Rough figures, taken from calculations and perturbed at random

* polar orthorhombic HfO2, yttrium in place of one hafnium atom beside a N_O substitution: approximate HSE06 binding energy of the neutral pair 1.79 eV
* silicon, Zn on the Si sublattice directly beside B substituting for Si: approximate HSE06 binding energy (positive if they attract) (B_Si(-1) + Zn_Si(-1) → B_Si–Zn_Si(-2)) 0.17 eV
* monoclinic ZrO2 (space group P21/c), N replacing an O atom paired with a Ta atom occupying a Zr site: approximate HSE06 (remark: N_O–Ta_Zr(+6) may not be converged) CBM-referenced depth of ε(+6/+5) 4.92 eV